Approximate values from a learned model.

* Ca2FeNpO6 [#139]: ML-r2SCAN+U splitting between the lowest CB and the next like-spin CB 0.1 eV